Surrogate-model predictions

At the ML-predicted HSE06 level, Al substituting for Ge and one Li atom in place of a host Ge atom side by side in hexagonal GeO2 shows a binding energy (positive if they attract) (Al_Ge(-1) + Li_Ge(-3) → Al_Ge–Li_Ge(-4)) of -2.08 eV.
According to surrogate HSE06, the Cd_Ga-Hf_Zn complex in crystalline InGaZnO4, with Ga and Zn ordered in rows has a neutral binding energy of 3.15 eV.
At the ML-estimated HSE06 level, the Na_In-Co_i pair in cubic InP in F-43m (remark: shallow levels aren't counted) shows a ε(0/-1) above the valence band maximum of 0.77 eV.
At the surrogate HSE06 level, the I_O-N_O pair in rock-salt MgO shows a binding energy (positive if they attract) (between neutral defects) of 4.7 eV.
According to estimated HSE06, a complex of Ca at a site normally held by Hf and substitutional Te on the O site at nearest-neighbour separation in monoclinic HfO2 (remark: shallow levels aren't counted) has a transition level above valence band (+4/+2) of 1.41 eV.
According to ML-HSE06, the Be_Al-Lu_Al pair in zinc-blende AlAs has a pair binding energy at total charge -1 of 0.12 eV.
At the ML-predicted HSE06 level, Ge on Ga's site next to interstitial F in β-Ga2O3 shows a binding energy for all-neutral constituents of 3.29 eV.
According to ML-predicted HSE06, the Fe_Zr-Sc_Zr complex in monoclinic ZrO2 has a pair binding energy for a Fermi level at mid-gap of -0.15 eV.
At the ML-HSE06 level, a single Mn atom replacing Zn directly beside substitutional C on the O site in wurtzite ZnO in P63mc (remark: shallow levels aren't counted) shows a transition level above valence band (+4/+3) of 0.24 eV.
At the surrogate HSE06 level, Hf on the Si sublattice and a single P atom replacing Si on neighbouring sites in β-Si3N4 shows a binding energy with pair and constituents neutral of 0.95 eV.
According to ML-predicted HSE06, the Ag_Al-La_Al complex in α-Al2O3 has a binding energy (positive if they attract) (Fermi level at the conduction band's bottom) of 0.29 eV.
According to surrogate HSE06, the Al_C-Pd_C pair in diamond has a binding energy for Al_C(-1) + Pd_C(-1) → Al_C–Pd_C(-2) of -0.36 eV.
At the ML-r2SCAN level, W migration by the vacancy mechanism in SiC in F-43m (3C, on C's site, paired with a vacancy of C, charge 0) shows a kinetic barrier to long-range diffusion of 5.2 eV.
According to ML-predicted HSE06, a complex of one Y atom in place of a host B atom and an extra Li atom between lattice sites at nearest-neighbour separation in cubic BN has a binding energy (positive if they attract) (between neutral defects) of 1.17 eV.
According to ML-estimated HSE06, the first-neighbour pair formed by a single F atom replacing Si and P occupying one Si site in zinc-blende SiGe (an ordered alloy) has a defect-pair binding energy for F_Si(0) + P_Si(+1) → F_Si–P_Si(+1) of 0.48 eV.
According to ML-predicted r2SCAN, B migration by the vacancy mechanism in Ru in P63/mmc (hcp, on Ru's site, paired with a vacancy of Ru) has an activation energy for migration of 1.6 eV.